Output of a DFT surrogate for known or invented materials:

Task: estimate the ML-r2SCAN+rVV10 on a learned potential's paths result for beryllium vacancy migration in sodium tetrafluoroberyllate (Na2BeF4) in Pnma (ion charge: 2, path: the easiest).
Answer: migration barrier 0.96 eV

Q: What does ML-HSE06 + spin-orbit coupling give for In0.875Ga0.125As/In0.5625Al0.4375P on InP(001) (remark: this method failed a lab check)?
A: The electron barrier from the first layer into the second is 0.86 eV.